- Y solute in Rh at 400 K: ML-DFT (r2SCAN) GB segregation free energy -1.24 eV
- As solute in Al at 550 K: ML-DFT (r2SCAN) GB segregation free energy -0.49 eV
- Au solute in Al at 700 K: ML-DFT (r2SCAN) GB segregation free energy -0.44 eV
- Sc solute in Al at 700 K: ML-DFT (r2SCAN) GB segregation free energy -0.37 eV